Ni₂Sn (Pnma), one tin and one nickel atom with their lattice sites swapped, charge: 0 by ML-DFT-r2SCAN → defect formation energy E_form of a closely spaced antisite pair 2.01 eV
Nb₂VSe₄ (P2₁/m), one niobium and one selenium atom with their lattice sites swapped, charge: 0 by ML-DFT-r2SCAN → defect formation energy E_form of a closely spaced antisite pair 5.99 eV
Cu₅Pd₂ (C2/m), one palladium and one copper atom with their lattice sites swapped, charge: 0 by ML-DFT-r2SCAN → defect formation energy E_form of a closely spaced antisite pair 0.24 eV
OsPS (P2₁/c), one sulfur and one phosphorus atom with their lattice sites swapped, charge: 0 by ML-r2SCAN+rVV10 → defect formation energy E_form of a closely spaced antisite pair 0.60 eV
Ba₂CoSi₂O₇ (P4̄2₁m), one cobalt and one silicon atom with their lattice sites swapped, charge: 0 by ML-r2SCAN+U → defect formation energy E_form of a closely spaced antisite pair 2.34 eV
AgAlTi₂O₆ (P2₁/m), one silver and one aluminum atom with their lattice sites swapped, charge: 0 by ML-DFT-r2SCAN → defect formation energy E_form of a closely spaced antisite pair 2.13 eV
Sr₃Cd₃SbAs₂F₃ (P6̄2m), one strontium and one cadmium atom with their lattice sites swapped, charge: 0 by ML-DFT-r2SCAN → defect formation energy E_form of a closely spaced antisite pair 2.79 eV
α-Fe₆Ga₅, one iron and one gallium atom with their lattice sites swapped, charge: 0 by ML-DFT-r2SCAN → defect formation energy E_form of a closely spaced antisite pair 0.50 eV
MgCN₂ (R3̄m), one carbon and one nitrogen atom with their lattice sites swapped, charge: 0 by ML-DFT-r2SCAN → defect formation energy E_form of a closely spaced antisite pair 3.24 eV
NaGaTeSe (I4̄), one tellurium and one sodium atom with their lattice sites swapped, charge: 0 by ML-DFT-r2SCAN → defect formation energy E_form of a closely spaced antisite pair 2.15 eV
ordered GeSe₀.₅Te₀.₅ (Pmc2₁), one tellurium and one selenium atom with their lattice sites swapped, charge: 0 by ML-r2SCAN+rVV10 → defect formation energy E_form of a closely spaced antisite pair -0.01 eV
TlScGeS4 (P21), Sc and Tl on each other's sites, charge: 0 by ML-DFT-r2SCAN → defect formation energy E_form of a closely spaced antisite pair 2.13 eV
Y₃Sc₂In₃O₁₂ (Ia3̄d), one indium and one scandium atom with their lattice sites swapped, charge: 0 by ML-DFT-r2SCAN → defect formation energy E_form of a closely spaced antisite pair 0.20 eV
PbSnTe2 (R-3m), Pb and Sn on each other's sites, charge: 0 by ML-r2SCAN+rVV10 → defect formation energy E_form of a closely spaced antisite pair 0.02 eV
In3Bi3MoO12 (P-1), Bi and Mo on each other's sites, charge: 0 by ML-DFT-r2SCAN → defect formation energy E_form of a closely spaced antisite pair 1.60 eV
La₄CaRu (F4̄3m), one lanthanum and one calcium atom with their lattice sites swapped, charge: 0 by ML-DFT-r2SCAN → defect formation energy E_form of a closely spaced antisite pair 0.01 eV
Ga4PtY2Al (R-3m), Al and Pt on each other's sites, charge: 0 by ML-DFT-r2SCAN → defect formation energy E_form of a closely spaced antisite pair 0.68 eV
WCo₇ (P6̄m2), one cobalt and one tungsten atom with their lattice sites swapped, charge: 0 by ML-DFT-r2SCAN → defect formation energy E_form of a closely spaced antisite pair -0.47 eV
TiHg₃ (Cm), one mercury and one titanium atom with their lattice sites swapped, charge: 0 by ML-DFT-r2SCAN → defect formation energy E_form of a closely spaced antisite pair 0.99 eV
La₆AgIn₅ (Cmmm), one lanthanum and one silver atom with their lattice sites swapped, charge: 0 by ML-DFT-r2SCAN → defect formation energy E_form of a closely spaced antisite pair 1.01 eV
Ba₂NbN₃ (C2/c), one barium and one niobium atom with their lattice sites swapped, charge: 0 by ML-DFT-r2SCAN → defect formation energy E_form of a closely spaced antisite pair 4.36 eV
Hf8PtAu2 (C2/m), Au and Pt on each other's sites, charge: 0 by ML-DFT-r2SCAN → defect formation energy E_form of a closely spaced antisite pair 0.07 eV
YSc₂Ag₆ (C2/m), one yttrium and one scandium atom with their lattice sites swapped, charge: 0 by ML-DFT-r2SCAN → defect formation energy E_form of a closely spaced antisite pair -0.07 eV
K₂SrSnTe₄ (P2₁2₁2), one tin and one tellurium atom with their lattice sites swapped, charge: 0 by ML-r2SCAN+rVV10 → defect formation energy E_form of a closely spaced antisite pair 2.98 eV